Estimates, from a fitted model

# ML-estimated Young modulus [GPa]; ML-estimated Debye temperature θ_D [K]; ML-estimated thermal conductivity [W/(m K)]
ErI₂ is 28.5 130 3.07
Nd0.4La0.6 is 38.8 150 9.3
orthorhombic MgSi [Pbca] is 95 510 10.5
Nb₀.₁V₀.₉C is 468 930 30.7
Co2S3 is 151 450 7.7
Ga9Co4 is 177 400 23.9
Pr₃GaN is 112 270 15.5
Dy2Re2Ag10O15 is 60 220 0.92